Estimated by a model fitted to DFT

At the ML-predicted r2SCAN+rVV10 level, a Li(110)/V3Sb(100) junction shows a work of separation W_sep of 1.87 J/m2. At the ML-predicted r2SCAN+rVV10 level, an IrSi(011)/NaN3(01-12) junction (remark: this method failed a lab check: work of separation) shows a work of separation W_sep of 0.89 J/m2. At the ML-predicted r2SCAN+rVV10 level, an YRh2(100)/VIr3(100) junction shows a work of separation W_sep of 5.11 J/m2. At the ML-predicted r2SCAN+rVV10 level, a ZnP2(001)/LiCl(100) junction shows a work of separation W_sep of 0.33 J/m2. According to ML-predicted r2SCAN+rVV10, P6/mmm LaZn5(10-10) on P-1 CaGe2O5(100) (remark: this method failed a lab check: work of separation) has a work of separation W_sep of 1.17 J/m2. At the ML-predicted r2SCAN+rVV10 level, I-42d CuInTe2(001) on Fm-3m SnTe(100) shows a work of separation W_sep of 0.5 J/m2. According to ML-predicted r2SCAN+rVV10, a Ba3In2O6(001)/RbHoS2(0001) junction has a work of separation W_sep of 0.24 J/m2. According to ML-predicted r2SCAN+rVV10, a ZrGe(010)/Cu3Ge(001) junction has a work of separation W_sep of 2.41 J/m2.